ML-DFT-HSE06 predicts that monoclinic ordered Ba<sub>0.25</sub>Sr<sub>0.5</sub>Ca<sub>0.25</sub>Se in P2/m, #10 has a below-gap reflectance of 0.137.
ML-DFT-HSE06 gives tetragonal NiRhTeO<sub>6</sub> in P4<sub>2</sub>nm, #102 a below-gap reflectance of 0.198.
ML-DFT-HSE06 gives trigonal Fe<sub>4</sub>MgZr<sub>3</sub>O<sub>12</sub> in P-3m1, #164 a below-gap reflectance of 0.151.
ML-DFT-HSE06 predicts that CsNaBeF4 in P41 has a below-gap reflectance of 0.0292.
ML-DFT-r2SCAN gives hexagonal AcF<sub>3</sub> (actinium fluoride) in P6<sub>3</sub>/m, #176 a below-gap reflectance of 0.0470.
ML-PBEsol+U predicts that Y4ZrRh3O12 in C2/c has a below-gap reflectance of 0.217.
ML-DFT-HSE06 gives tetragonal ZrTaVO<sub>6</sub> in P4<sub>2</sub>nm, #102 a below-gap reflectance of 0.140.
ML-DFT-HSE06 predicts that monoclinic ordered Rb<sub>0.5</sub>Na<sub>0.5</sub>Nb<sub>2</sub>NO<sub>8</sub> in C2/c, #15 has a below-gap reflectance of 0.088.
ML-DFT-HSE06 predicts that orthorhombic Na<sub>6</sub>Ti<sub>3</sub>WN<sub>8</sub> in P2<sub>1</sub>2<sub>1</sub>2<sub>1</sub>, #19 has a below-gap reflectance of 0.140.
ML-r2SCAN and r2SCAN+rVV10 gives hexagonal Ba<sub>6</sub>Ti<sub>3</sub>TeSe<sub>3</sub>S<sub>8</sub> in P6<sub>3</sub>, #173 a below-gap reflectance of 0.186.
ML-DFT-HSE06 gives monoclinic Rh<sub>2</sub>MgHfO<sub>6</sub> in P2<sub>1</sub>/c, #14 a below-gap reflectance of 0.165.
ML-DFT-HSE06 predicts that tetragonal HfTaGaO<sub>6</sub> in P4<sub>2</sub>nm, #102 has a below-gap reflectance of 0.125.